monoclinic Ni2CdCa2Sr4O9 in No. 3, (12-2)-oriented surface by ML-r²SCAN → specific surface energy 0.8 J m-2
hexagonal Ru4ThLi in No. 186, (10-10)-oriented surface by ML-r²SCAN → specific surface energy 1.9 J m-2
monoclinic SnBeAs2 in No. 4, (100)-oriented surface by ML-r²SCAN → specific surface energy 0.7 J m-2
trigonal Sc6K2Se9 in No. 162, (10-12)-oriented surface by ML-r2SCAN+rVV10 → specific surface energy 0.5 J m-2
SrNbWO6 in P21/c, (11-1) surface by ML-r²SCAN → specific surface energy 0.8 J m-2
K2RbIn3O6 in C2/m, (131) surface by ML-r²SCAN → specific surface energy 0.6 J m-2
triclinic RuRhSr2O8 in No. 1, (100)-oriented surface by ML-r²SCAN → specific surface energy 0.5 J m-2
orthorhombic CuGe8Pt3Rh4 in No. 47, (001)-oriented surface by ML-r²SCAN → specific surface energy 1.2 J m-2